# Predictions of a model fitted to DFT for known or invented materials (not simulated directly)

Ti6V2O (titanium vanadium oxide) (Cmmm) was studied in ML-r2SCAN meta-GGA, where its transverse sound speed equals 3.45 km/s.